ML-HSE06 predicts that orthorhombic CBTi has an estimated E_gap of 3.88 eV. ML-r2SCAN predicts that BaNaLi12Ta3H30 (P1, no. 1) has an electron effective mass m* of 1.72 m0. ML-r2SCAN gives non-crystalline 51.6SiO2-43.2CaO-5.3P2O5 (mol%) (remark: a learned potential made the glass) a dielectric constant κ (static) of 7.6. ML-r2SCAN gives a pair of Al_Tl and Tl_Al antisite defects in Al3Tl4Ga9N16 (Pmn2_1, no. 31) (charge: 0) a formation energy of a close antisite pair of -0.15 eV. ML-HSE06 gives Ba4Th2NbMoO12 (Cmmm) an estimated E_gap of 1.71 eV. ML-r2SCAN+rVV10 gives amorphous Zn54Sn26Al15Ba5 oxide (remark: a learned potential made the glass) a Young's modulus of 105 GPa. ML-HSE06 gives substitutional As on the Se site (As_Se) in Hf2N2Se (P6_3/mmc, no. 194) (remark: further charges may be stable) a (0/−) CTL above the VBM of 0.40 eV. ML-r2SCAN predicts that the (20-1) surface of Bi2Ti4O11 (C2/m) has an IP of 6.30 eV. ML-r2SCAN predicts that Hg in Pd at 400 K has a ΔG_seg at grain boundaries of -0.26 eV. ML-r2SCAN with HSE06 band edges gives substitutional Al on the Sn site (Al_Sn) in HfSn7O16 (Immm, no. 71) (remark: further charges may be stable) a (0/−) CTL above the VBM of 0.91 eV. ML-r2SCAN gives ZnMg2La (Fm-3m, no. 225) a shear modulus of elasticity of 24.7 GPa. ML-HSE06 gives Bi6GeV2O16 (C2, no. 5) an estimated E_gap of 3.80 eV. ML-r2SCANh gives ScGaTe2 (I-4, no. 82) (remark: without LO-TO splitting) a highest phonon wavenumber at q = 0 (without LO–TO splitting) of 225 1/cm. ML-r2SCAN+rVV10 gives non-crystalline Si0.74B0.13Al0.07Y0.06O1.247N0.416 (remark: a learned potential made the glass) a Young's modulus of 98 GPa. ML-r2SCAN+rVV10 with HSE06 band edges gives the cubic Gd2O3(110)/tetragonal InPS4(100) heterojunction (remark: 4f levels left out) a valence band offset Ev(film) − Ev(substrate) of 0.00 eV. ML-TASK gives CuZn2BTe4 (I-42m, no. 121) an estimated E_gap of 1.99 eV. ML-r2SCAN gives non-crystalline 67.4SrO-12.4Sc2O3-20.2SiO2 (mol%) (remark: a learned potential made the glass) a formation energy per atom of -3.22 eV atom⁻¹. ML-r2SCAN predicts that a neutral Nb vacancy defect (Vac_Nb) in Nb4CrRu3 (P4/mmm, no. 123) (μ_Nb at the Nb-rich limit) has an E_f of 1.85 eV. ML-HSE06 predicts that Sn2BeSiTeSe3 (Cm, no. 8) has an estimated E_gap of 0.50 eV. ML-r2SCAN with HSE06 band edges predicts that substitutional Sn on the As site (Sn_As) in MgAs2 (I4_122, no. 98) (remark: further charges may be stable) has a (+/0) CTL above the VBM of 0.45 eV. ML-r2SCAN gives Sr3Rh2As7 (C2/m) a plasma energy ħω_p of 2.78 eV. ML-r2SCAN gives a (011)-oriented La2Rh3Cd surface (Pmc2_1, no. 26) a surface energy of 1.16 J/m^2. an ML model of a learned potential predicts that non-crystalline 55.1SiO2-24.6La2O3-20.3Y2O3 (mol%) has a mass density of 4.71 g cm⁻³. ML-r2SCAN gives a (131)-oriented Sc2Ti2O7 surface (Amm2, no. 38) (from the bulk band edges) an IP of 6.98 eV. ML-r2SCAN, quasi-harmonic to first order gives Al12O15N2 (R32) a r2SCAN-calculated average linear thermal expansivity at room temperature of 5.0 ×10⁻⁶ K⁻¹. ML-r2SCAN+rVV10 predicts that C32H30Ag2N4O8 (P-1, no. 2) has a shear modulus of elasticity of 6.3 GPa. ML-r2SCAN predicts that amorphous SiO2/HfO2 with an oxide layer of 75% Ca and 25% Ag (remark: a learned potential made the glass; this method failed a lab check; the HfO2 is largely crystalline) has a ΔVth of -1.034 V. ML-r2SCAN predicts that non-crystalline 84.9SiO2-7.5Y2O3-7.5TiO2 (mol%) (remark: a learned potential made the glass) has a formation energy per atom of -3.05 eV atom⁻¹. ML-HSE06 gives RbCuRuC4 (Imma) an estimated E_gap of 1.33 eV. ML-r2SCAN+rVV10 gives Rb3Ca2PaSe6 (C2/m, no. 12) an E_f of -1.86 eV atom⁻¹. ML-r2SCAN gives TlCu3Ti2Se5 (Cmcm, no. 63) a shear modulus of elasticity of 28.4 GPa. ML-r2SCAN gives NbCu3Ga2 (P4/mmm, no. 123) a bulk elastic modulus of 151 GPa.